Surrogate-model predictions

* PdCoO2 (01-15) (R-3m) on Cu2HgSiTe4 (110) (I-42m): ML-r2SCAN+rVV10 (remark: this method failed a lab check: work of separation) work of separation per unit area 1.49 J/m2
* Cd (0001) in contact with W-ended WC (0001) (tungsten carbide type): ML-r2SCAN+rVV10 (remark: this method has passed no lab check, and failed one on pairs that react) interface separation energy 2.4 J/m2
* ScGe2 (021) (Cmcm) on Y2BiO2 (001) (I4/mmm): ML-r2SCAN+rVV10 work of separation per unit area 2.52 J/m2
* W (110) (Im-3m) on VRh3 (111) (Pm-3m): ML-r2SCAN+rVV10 work of separation per unit area 5.58 J/m2
* Cs2ZrCl6 (111) (Fm-3m) on CaAgAs (10-10) (P-62m): ML-r2SCAN+rVV10 work of separation per unit area 0.44 J/m2
* RbLaO2 (0001) (R-3m) on Bi2O2S (110) (Pnnm): ML-r2SCAN+rVV10 work of separation per unit area 0.61 J/m2
* P-6m2 MoP(10-10) on I41/amd LuVO4(110): ML-r2SCAN+rVV10 (remark: this method failed a lab check: work of separation) work of separation per unit area 0.6 J/m2
* HfW2 (110) (Fd-3m) on CsO (010) (Immm): ML-r2SCAN+rVV10 (remark: this method failed a lab check: work of separation) work of separation per unit area 2.15 J/m2
* P63/mmc V2AlC(0001) on I41/amd Sn(101): ML-r2SCAN+rVV10 work of separation per unit area 3.29 J/m2
* Zr (0001) (P6_3/mmc) on AgScO2 (0001) (R-3m): ML-r2SCAN+rVV10 (remark: this method failed a lab check: work of separation) work of separation per unit area 3.34 J/m2
* Ni (001) in contact with TaN-ended TaN (11−21) (ε-TaN structure): ML-r2SCAN+rVV10 (remark: this method has passed no lab check, and failed one on pairs that react) interface separation energy 3.47 J/m2
* RuO2 (101) (P4_2/mnm) on SiSe2 (110) (Ibam): ML-r2SCAN+rVV10 (remark: this method failed a lab check: work of separation) work of separation per unit area 0.26 J/m2
* PdGa (100) (P2_13) on Nb5Se4 (110) (I4/m): ML-r2SCAN+rVV10 work of separation per unit area 1.36 J/m2
* PtAl (100) (P2_13) on RuAl2 (111) (Fddd): ML-r2SCAN+rVV10 (remark: this method failed a lab check: work of separation) work of separation per unit area 2.81 J/m2
* NbAs (101) (I4_1md) on PtTe2 (0001) (P-3m1): ML-r2SCAN+rVV10 work of separation per unit area 0.99 J/m2
* NdMg2 (110) (Fd-3m) on TbAs (100) (Fm-3m): ML-r2SCAN+rVV10 work of separation per unit area 1.74 J/m2
* ZnSiAs2 (110) (I-42d) on CrSi2 (10-10) (P6_222): ML-r2SCAN+rVV10 work of separation per unit area 1.79 J/m2
* Fm-3m Ir(110) on I4/mmm MoSi2(001): ML-r2SCAN+rVV10 work of separation per unit area 5.01 J/m2
* Ti3Al (0001) (P6_3/mmc) on PaIr3 (110) (Pm-3m): ML-r2SCAN+rVV10 work of separation per unit area 5.4 J/m2
* KLuS2 (10-11) (R-3m) on Sm2O2Se (01-11) (P-3m1): ML-r2SCAN+rVV10 work of separation per unit area 0.66 J/m2
* Fm-3m DyH2(111) on P63/mmc Ti2AlC(0001): ML-r2SCAN+rVV10 work of separation per unit area 2.59 J/m2
* R-3m Sb2Te3(0001) on Pnma Cd2GeAs4(100): ML-r2SCAN+rVV10 work of separation per unit area 0.38 J/m2
* MgB4 (101) (Pnma) on Na3OCl (100) (Pm-3m): ML-r2SCAN+rVV10 work of separation per unit area 2.04 J/m2
* P63/mcm Ti5Si3(0001) on R-3m PdCoO2(0001): ML-r2SCAN+rVV10 work of separation per unit area 5.68 J/m2